Learned estimates of DFT results for possibly hypothetical materials (not calculations).

Task: estimate the ML-r2SCAN result for ZnYSi (P6₃/mmc).
Answer: Poisson ratio 0.191

Q: What does ML-r2SCAN give for InCo₆Ge (P4/mmm)?
A: The Poisson ratio is 0.316.

Task: estimate the ML-r2SCAN result for Mg₂Ba₃ (P4/mmm).
Answer: Poisson ratio 0.225

Task: estimate the ML-r2SCAN result for CsBF₄ (I4₁/a).
Answer: Poisson ratio 0.346

Task: estimate the ML-r2SCAN result for GdSc₃O₆ (Cmc2₁).
Answer: Poisson ratio 0.313

Q: What does ML-r2SCAN give for NbSrF₇ (Pa-3)?
A: The Poisson ratio is 0.287.

Task: estimate the ML-r2SCAN result for Y2Zn4Ga3Al (P-4m2).
Answer: Poisson ratio 0.244

Q: What does ML-r2SCAN give for Ag₅RhDy (P4/mmm)?
A: The Poisson ratio is 0.355.

Task: estimate the ML-r2SCAN result for BePd3P16F48 (F-43m).
Answer: Poisson ratio 0.310

Q: What does ML-r2SCAN give for ZnAgPd (Pnma)?
A: The Poisson ratio is 0.368.

Q: What does ML-r2SCAN give for CrGa4Pt3 (P4/mmm)?
A: The Poisson ratio is 0.397.

Q: What does ML-r2SCAN give for Ni₃Ta (P6₃/mmc)?
A: The Poisson ratio is 0.323.

Q: What does ML-r2SCAN give for quaternary Heusler RuCoFeSi?
A: The Poisson ratio is 0.314.

Task: estimate the ML-r2SCAN result for Al₃CuZn (P3m1).
Answer: Poisson ratio 0.300

Q: What does ML-r2SCAN give for SbSnRu (Cmcm)?
A: The Poisson ratio is 0.278.

Q: What does ML-r2SCAN give for W₂NbVC₃ (Pmmn)?
A: The Poisson ratio is 0.246.